A fitted model's guesses for possibly hypothetical materials:

We ran ML-r2SCAN with HSE06 band edges on LaPd3 on Ge(111) (remark: this method failed a lab check) and found that its electron barrier height is 0.59 eV.

When the Mg2Y–CdZnTe2(001) interface is calculated with ML-r2SCAN with HSE06 band edges (remark: this method failed a lab check), the electron barrier height is 0.31 eV.

We ran ML-r2SCAN with HSE06 band edges on the PdCoO2–6H-SiC(000-1) interface (remark: this method failed a lab check) and found that its electron barrier height is 1.51 eV.

We ran ML-r2SCAN with HSE06 band edges on the CuAl2–4H-SiC(0001) interface (remark: this method failed a lab check) and found that its electron barrier height is 1.45 eV.

When the Ca5Sb3–Si(111) interface is calculated with ML-r2SCAN with HSE06 band edges (remark: this method failed a lab check), the electron barrier height is 0.47 eV.

We ran ML-r2SCAN with HSE06 band edges on the Nb3Rh–AlN(000-1) interface (remark: this method failed a lab check) and found that its electron barrier height is 2.12 eV.

When the RhPb2–Si(111) interface, with Sc segregation is calculated with ML-r2SCAN with HSE06 band edges (remark: this method failed a lab check), the electron barrier height is 0.45 eV.

When the ScNiGa2–H-terminated diamond(100) interface is calculated with ML-r2SCAN with HSE06 band edges (remark: this method failed a lab check), the electron barrier height is 4.77 eV.

When Zr3In on SiGe(110) is calculated with ML-r2SCAN with HSE06 band edges (remark: this method failed a lab check), the electron barrier height is 0.52 eV.

When the HfNi2Ga–Si(110) interface is calculated with ML-r2SCAN with HSE06 band edges (remark: this method failed a lab check), the electron barrier height is 0.43 eV.

When the VCo2Ga–N-terminated diamond(100) interface is calculated with ML-r2SCAN with HSE06 band edges (remark: this method failed a lab check), the electron barrier height is 3.28 eV.

When Ni4B3 on CdTe(001) is calculated with ML-r2SCAN with HSE06 band edges (remark: this method failed a lab check), the electron barrier height is 0.42 eV.

When the NbN–Ge(100) interface is calculated with ML-r2SCAN with HSE06 band edges (remark: this method failed a lab check), the electron barrier height is 0.72 eV.

We ran ML-r2SCAN with HSE06 band edges on the Ag3Sn–3C-SiC(110) interface (remark: this method failed a lab check) and found that its electron barrier height is 0.60 eV.

We ran ML-r2SCAN with HSE06 band edges on the ScAs–4H-SiC(000-1) interface (remark: this method failed a lab check) and found that its electron barrier height is 2.25 eV.

When the AuZn–3C-SiC(110) interface is calculated with ML-r2SCAN with HSE06 band edges (remark: this method failed a lab check), the electron barrier height is 0.70 eV.

We ran ML-r2SCAN with HSE06 band edges on the GdB2–AlGaN2(000-1) interface (remark: this method failed a lab check; 4f levels left out) and found that its electron barrier height is 0.85 eV.

We ran ML-r2SCAN with HSE06 band edges on the CuS–GaN(10-10) interface (remark: this method failed a lab check) and found that its electron barrier height is 1.32 eV.

When the RuGa–AlGaN2(0001) interface is calculated with ML-r2SCAN with HSE06 band edges (remark: this method failed a lab check), the electron barrier height is 1.77 eV.

When the NiBi2–c-BN(110) interface is calculated with ML-r2SCAN with HSE06 band edges (remark: this method failed a lab check), the electron barrier height is 2.32 eV.

When the YZn–diamond(110) interface is calculated with ML-r2SCAN with HSE06 band edges (remark: this method failed a lab check), the electron barrier height is 4.34 eV.

When Ti2Ga on CdSe(0001) is calculated with ML-r2SCAN with HSE06 band edges (remark: this method failed a lab check), the electron barrier height is -0.55 eV.

We ran ML-r2SCAN with HSE06 band edges on TaB2 on AlGaN2(000-1) (remark: this method failed a lab check) and found that its electron barrier height is 1.84 eV.

We ran ML-r2SCAN with HSE06 band edges on the HfRu–Ge(110) interface (remark: this method failed a lab check) and found that its electron barrier height is 0.48 eV.